# Learned estimates of DFT results for real and hypothetical materials

[ML-r²SCAN+rVV10 with HSE06 band edges] cubic CuAu3(110) deposited on cubic Cu3TaS4(100) (remark: this method failed a lab check): n-SBH = 1.04 eV